ML-r²SCAN gives Na2ZnSn2O6 (Fdd2) a highest polar longitudinal frequency of 684 cm-1.

ML-r2SCAN and r2SCAN+rVV10 gives HRbSe (P2₁/m) a highest polar longitudinal frequency of 2114 cm-1.

ML-r2SCAN+U and HSE06 gives CoFeLu₄O₁₂Pd₂ (P2₁/c) a highest polar longitudinal frequency of 676 cm-1.

ML-r²SCAN predicts that B₆Ba₂CaO₁₂ (R3̄c) has a highest polar longitudinal frequency of 1553 cm-1.

ML-r²SCAN gives AsBa₂H₄O₆P (P1̄) a highest polar longitudinal frequency of 3019 cm-1.

ML-r²SCAN predicts that Cs2ZnGe2O6 (Fdd2) has a highest polar longitudinal frequency of 850 cm-1.

ML-r2SCAN+rVV10 and r2SCAN predicts that Cr₂O₈Ru (C2/m) has a highest polar longitudinal frequency of 1060 cm-1.

ML-r2SCAN and r2SCAN+rVV10 gives BiInSe₃ (P4₂/nmc) a highest polar longitudinal frequency of 230 cm-1.

ML-r²SCAN gives RbGaSi3O8 (P-1) a highest polar longitudinal frequency of 1203 cm-1.

ML-r²SCAN gives FO₄Y₃ (R3̄m) a highest polar longitudinal frequency of 646 cm-1.

ML-r²SCAN gives MgO₂Sr (Pnma) a highest polar longitudinal frequency of 688 cm-1.

ML-r2SCAN+rVV10 and r2SCAN predicts that CrMg₂SbSe₇ (C2/m) has a highest polar longitudinal frequency of 297 cm-1.

ML-r²SCAN gives Ca₂K₂O₉Si₃ (Pc) a highest polar longitudinal frequency of 1096 cm-1.

ML-r2SCAN+rVV10 and r2SCAN predicts that GaSe₃Si (R3̄) has a highest polar longitudinal frequency of 473 cm-1.

ML-r²SCAN gives AgBS₂ (I4̄2d) a highest polar longitudinal frequency of 682 cm-1.

ML-r²SCAN gives Ag₄Er₄S₇Se (R3̄m) a highest polar longitudinal frequency of 312 cm-1.

ML-r²SCAN gives NaScTe₂ (R3̄m) a highest polar longitudinal frequency of 256 cm-1.

ML-r2SCAN and r2SCAN+rVV10 predicts that Ni₃Ra₂S₈Sr₃ (Cmmm) has a highest polar longitudinal frequency of 358 cm-1.

ML-r²SCAN predicts that O₈Sn₃Ti (Immm) has a highest polar longitudinal frequency of 766 cm-1.

ML-r2SCAN+rVV10 and r2SCAN predicts that MgNb2Sn4GeTe8 (P1) has a highest polar longitudinal frequency of 273 cm-1.

ML-r2SCAN+U and HSE06 gives Mg2Mn3O8 (P-421m) a highest polar longitudinal frequency of 774 cm-1.

ML-r²SCAN predicts that H₅K₃Zn (I4/mcm) has a highest polar longitudinal frequency of 1550 cm-1.

ML-r²SCAN predicts that Sr2CaC6O6N6 (R-3) has a highest polar longitudinal frequency of 1620 cm-1.

ML-r²SCAN gives BaCaO₆SrW (P1̄) a highest polar longitudinal frequency of 757 cm-1.

ML-r2SCAN+rVV10 and r2SCAN gives Rb2Ce2TeS3 (Pnma) a highest polar longitudinal frequency of 281 cm-1.

ML-r2SCAN+U and HSE06 predicts that NaVO(PO4) (P21/c) has a highest polar longitudinal frequency of 1180 cm-1.

ML-r2SCAN and r2SCAN+rVV10 gives AlAuTe₂ (I4̄2m) a highest polar longitudinal frequency of 347 cm-1.

ML-r²SCAN gives ScAlAs2O8 (C2) a highest polar longitudinal frequency of 1045 cm-1.

ML-r2SCAN+rVV10 and HSE06 predicts that CrSI (Pmmn) has a highest polar longitudinal frequency of 371 cm-1.

ML-r2SCAN+rVV10 and r2SCAN gives BCa₂F₇ (Pnma) a highest polar longitudinal frequency of 1092 cm-1.

ML-r2SCAN and r2SCAN+rVV10 predicts that Cr₂Lu₂O₁₃PdZn₂ (P2₁) has a highest polar longitudinal frequency of 959 cm-1.

ML-r2SCAN+rVV10 and r2SCAN gives RbSnAs (P21/c) a highest polar longitudinal frequency of 223 cm-1.